At the ML-r2SCAN+rVV10 level, Ba₄Sb₂Te (space group No. 122) (temperature: 300) shows an isotope-pure κph at T = 300 K, averaged over directions (BTE, r2SCAN) of 1.2 W/mK.
At the ML-r2SCAN+D3 level, amorphous gallium-sulfur (30 at.% Ga and 70 at.% S) (remark: a learned potential made the glass) shows a form. energy of -0.4 eV/atom.
According to ML-hybrid DFT (HSE06), the (010) facet of As₂Cs₂O₇Sr (space group No. 15) (from the bulk band edges) has an ionisation energy of 6.2 eV.
According to ML-r2SCAN+D3, amorphous Ge29Si6Ga6Se41Te18 (remark: a learned potential made the glass) has a form. energy of -0.2 eV/atom.
At the ML-DFT (r2SCAN) level, the (100) surface of SrY2O4 (space group Cmce) shows an ionisation energy of 4.9 eV.
At the ML-RPBE level, the (0001) facet of Ge₂S₅Te₅Y₁₄ (space group No. 164) shows a surface formation energy of 0.7 J m-2.
According to ML-hybrid DFT (HSE06), the (110) surface of Ca2ZrO4 (space group Pnma) (from the bulk band edges) has an ionisation energy of 6.7 eV.
At the ML-hybrid DFT (HSE06) level, S₆Sc₃Te (space group No. 148) shows an estimated E_gap of 0.6 eV.